Crystal, Functional, Density [g/cm³]
a-Sb0.31Te0.69, an ML model of a learned potential, 6.09
a-Si0.8Al0.17Sc0.03O1.9, an ML model of a learned potential, 2.27
"a-AlSiTaOxNy (Al:Si:Ta = 47:45:8, O:N = 88:12)", an ML model of a learned potential, 3.12
a-Ge0.28Si0.1Sb0.09S0.53, an ML model of a learned potential, 3.12
amorphous As63Mg37 oxynitride with 11% N, an ML model of a learned potential, 3.68
amorphous As26Si9Te50Se15, an ML model of a learned potential, 4.85
a-Ge0.27Sb0.12Te0.61, an ML model of a learned potential, 5.64
"a-SiTiAlOxNy (Si:Ti:Al = 49:36:15, O:N = 60:40)", an ML model of a learned potential, 3.25
amorphous Si91Ta9 oxynitride with 25% N, an ML model of a learned potential, 3.01
a-Si0.11As0.22Se0.67, an ML model of a learned potential, 3.81
a-Ga0.07As0.34Te0.16Se0.43, an ML model of a learned potential, 4.64
amorphous Ga20Si11S63Te6, an ML model of a learned potential, 2.72
a-Al0.57Ta0.26Si0.12Y0.05O1.82, an ML model of a learned potential, 4.48
a-Ge0.22Te0.2Se0.18S0.4, an ML model of a learned potential, 3.60
amorphous Ge oxynitride with 17% N, an ML model of a learned potential, 3.54
a-Ga0.09Si0.06Se0.7S0.15, an ML model of a learned potential, 3.72